The numbers that follow are not calculations or measurements: all are machine-learned estimates of what the specified method would give. Some random noise has been added.

Evaluating the binding energy of the complex (neutral pair from neutral constituents, positive means attraction) for a nearest-neighbor Cu_Ti–Auᵢ pair in tetragonal TiSrO₃ with ML-hybrid DFT (HSE06) gives 1.92 eV.
As for a substitutional Se impurity at the O site complexed with a Zn interstitial in ceria (CeO₂) (Fm3̄m, cubic), the association energy (neutral defects, isolated defects minus complex) with ML-hybrid DFT (HSE06) comes out at about 0.0 eV.
The ML-hybrid DFT (HSE06) value of the pair stabilization energy (energy saved by combining two neutral defects into a neutral complex) for the 1NN complex of an adsorbed Co atom with an added Hf atom on top of the layer in ML MoTe2 is 0.24 eV.
If you need the neutral-state binding energy for Sb substituting for Se as a nearest neighbour of Hf at a site normally held by Mo in ML MoSe2, ML-hybrid DFT (HSE06) gives 1.06 eV.
If you need the binding energy (positive if they attract) (between neutral defects) for Si on N's site next to interstitial Cr in wurtzite AlN (P63mc), ML-hybrid DFT (HSE06) gives 6.0 eV.
According to ML-hybrid DFT (HSE06), the pair binding energy (isolated defects minus complex) for neutral defects for interstitial Mn next to interstitial Ru in rutile SnO2 (P42/mnm) equals about 0.0 eV.
If ML-hybrid DFT (HSE06) is used for the Y-Te pair (YHf–TeO) in ferroelectric orthorhombic HfO2, the resulting pairing energy (energy cost of separating the pair) for neutral defects is 1.3 eV.
Note that the ML-hybrid DFT (HSE06) binding energy (positive if they attract) (between neutral defects) for a defect pair of a magnesium vacancy and iron at the magnesium position (VMg–FeMg) in magnesium oxide is 3.8 eV.
For the (Mg_Zn–Zr_i) defect complex in cubic zinc selenide, we find the ML-hybrid DFT (HSE06) complex binding energy for neutral pair from neutral constituents (isolated defects minus complex) to be 0.5 eV.
As for the Zr_{i}–Zr_{i} center in h-boron nitride (P63/mmc), the pair binding energy (energy cost of separating the pair) for neutral defects with ML-hybrid DFT (HSE06) comes out at 1.93 eV.
For the association energy for neutral defects (energy cost of separating the pair) for Ag$_\text{Ga}$–Zn$_\text{i}$ in wurtzite gallium nitride (P6$_{3}$mc, no. 186), the ML-hybrid DFT (HSE06) value is 4.93 eV.
The table lists the ML-hybrid DFT (HSE06) pairing energy (positive = bound) for neutral pair from neutral constituents for a substitutional B impurity at the Ga site next to a substitutional Bi impurity at the As site in zinc blende gallium arsenide (F-43m) as about 0.2 eV.
